Q: What does ML-r2SCAN meta-GGA give for triclinic Ac₂Ba₂O₅ [No. 2]?
A: The valence-band hole effective mass is 2.54 mₑ.

Task: estimate the ML model of the study of a defect (r²SCAN+rVV10, against HSE06's band edges, with one trapped carrier's self-interaction removed) result for La_Hg in trigonal HgS (mercury(II) sulfide) [No. 154] (remark: further charges may be stable).
Answer: formation energy of the defect with the Fermi level at mid-gap, under growth conditions that favour it 1.06 eV

Q: What does an ML model of the study of adsorption in HSE06 (starting from r²SCAN's structures) give for the hexagonal Rh₆SrSi₃As (112̄3) surface [No. 187]?
A: The Ead of O using HSE06 is -0.31 eV.

Task: estimate the ML-r2SCAN meta-GGA result for tetragonal SnNi₁₅Hf₄ [No. 123].
Answer: formation enthalpy -0.41 eV/atom

Task: estimate the ML-HSE06 + SOC result for Ga₀.₁₈₇₅In₀.₈₁₂₅As/AlSb on a (110) GaSb substrate (remark: this method failed a lab check).
Answer: conduction-band edge of AlSb above that of In₀.₈₁₂₅Ga₀.₁₈₇₅As 1.47 eV

Q: What does ML-r²SCAN+rVV10 give for monoclinic Sr₅As₂S₂ [No. 12]?
A: The incompressibility is 38.7 GPa.

Task: estimate the ML-r²SCAN+rVV10 result for triclinic Bi₁₀AgZrBa₄ [No. 1].
Answer: estimated E_gap 0.00 eV

Q: What does an ML model of a learned potential give for a-GeO₂–Y₂O₃–MgO (67.5 mol% GeO₂, 22.7 mol% Y₂O₃, 9.8 mol% MgO)?
A: The density (d) is 4.28 g/cm^3.

Task: estimate the ML-r²SCAN+rVV10 result for cubic YPt₃ (111) covered by cubic HoTl (111) (remark: this method failed a lab check).
Answer: interface separation energy 3.16 J/m2

Q: What does ML-r2SCAN meta-GGA give for the orthorhombic MoHfO₄ (100) surface [No. 65]?
A: The surface energy per unit area is 1.23 J/m2.

Task: estimate the ML-r²SCAN with HSE06 band edges result for N_In in tetragonal ordered In₀.₅Al₀.₅N [No. 122] (at the chemical potential limit most favorable to the defect) (remark: further charges may be stable).
Answer: formation energy with the Fermi level at midgap 6.51 eV

Q: What does ML-r²SCAN+rVV10 give for the Ir (001)/WO₃ (010) interface (remark: this method failed a lab check)?
A: The work of interfacial separation per unit area is 0.82 J/m2.